# Machine-learning estimates (not first-principles results)

Q: What does ML-HSE06 give for Li on Mg's site in MgV2O2F8 [C2/m] (remark: further charges may be stable)?
A: The transition level above valence band (0/-1) is 1.30 eV.